Ca3TiO5 (R-3m, rhombohedral) by ML-hybrid DFT (HSE06) => estimated energy band gap 4.43 eV
Ba4Tl4PbS3Cl8 (P6_3/mmc, hexagonal) by ML-hybrid DFT (HSE06) => estimated energy band gap 3.03 eV
MgZn2SeO6 (R-3m, rhombohedral) by ML-hybrid DFT (HSE06) => estimated energy band gap 3.08 eV
Ga12SbAs2P9 (P31m, trigonal) by ML-hybrid DFT (HSE06) => estimated energy band gap 1.49 eV
Sr3Si8P14 (P21/c) by ML-hybrid DFT (HSE06) => estimated energy band gap 1.55 eV
Y3Pd7P4 (C2/m, monoclinic) by ML-hybrid DFT (HSE06) => estimated energy band gap 0.00 eV
C9H13N5O3 (P-1, triclinic) by ML-DD-r2SCANH with spin-orbit coupling => estimated energy band gap 5.80 eV
CuMg2BS4 (Pmn2_1, orthorhombic) by ML-hybrid DFT (HSE06) => estimated energy band gap 3.70 eV
GeSiTe3 (P4/nmm) by ML-hybrid DFT (HSE06) => estimated energy band gap 0.00 eV
BaCu2Si2O7 (Pnma) by ML-hybrid DFT (HSE06) => estimated energy band gap 4.15 eV
Rb2CaCd2O4 (C2/m, monoclinic) by ML-hybrid DFT (HSE06) => estimated energy band gap 2.64 eV
CuTa2Se4 (Pm, monoclinic) by ML-hybrid DFT (HSE06) => estimated energy band gap 0.00 eV
CuSc6F15 (Im-3m, cubic) by ML-hybrid DFT (HSE06) => estimated energy band gap 0.07 eV
Ba4Co2TiTeO12 (R-3m, rhombohedral) by ML-HSEsol => estimated energy band gap 2.94 eV
Ca6Mg2NiRh3O18 (C2/m, monoclinic) by ML-hybrid DFT (HSE06) => estimated energy band gap 0.27 eV
SrLaMnGaO6 (P2_1, monoclinic) by ML-hybrid DFT (HSE06) => estimated energy band gap 3.03 eV